Properties predicted by machine learning

Calculations on BeSb4Te7 (space group P-3m1) (absolute temperature 300 K) with ML-r2SCAN+rVV10 yield an isotopically pure lattice thermal conductivity of 1.27 W/(m K).